formula  functional  free energy of segregation to grain boundaries [eV]
Mo with Sr in solid solution (550 K)  ML-r2SCAN  -2.2
W with Pd in solid solution (500 K)  ML-r2SCAN  -1.5
Co with N in solid solution (700 K)  ML-r2SCAN  -0.6
Pd with Si in solid solution (600 K)  ML-r2SCAN  -0.9
Te in Cu at 700 K  ML-r2SCAN  -0.9
Co with Ba in solid solution (600 K)  ML-r2SCAN  -2.2
Cu with Be in solid solution (750 K)  ML-r2SCAN  -0.4
Al with Sc in solid solution (550 K)  ML-r2SCAN  -0.4
W with Fe in solid solution (900 K)  ML-r2SCAN  -0.9
Ru with Sn in solid solution (600 K)  ML-r2SCAN  -0.7
Mo with Rh in solid solution (800 K)  ML-r2SCAN  -1.2
Ni with C in solid solution (600 K)  ML-r2SCAN  -0.8